Machine-learning estimates, not calculations

Task: estimate the estimated HSE06 result for As migration by the interstitial mechanism in SrTiO3 (I4/mcm) (tetragonal, charge +3).
Answer: long-range migration barrier 1.11 eV

Task: estimate the surrogate r2SCAN result for the +3 state of Fe_int in HfO2 (monoclinic).
Answer: hopping barrier for long-range diffusion 3.31 eV

Task: estimate the ML-predicted HSE06 result for Cl migration by the vacancy mechanism in SiC (F-43m) (3C, on C's site, paired with a vacancy of C, charge +1).
Answer: long-range migration barrier 4.26 eV

Q: What does estimated r2SCAN give for substitutional C on the In sublattice diffusing with a In vacancy, q = -2 in InP (zinc-blende)?
A: The energy barrier for diffusion (excluding formation) is 3.06 eV.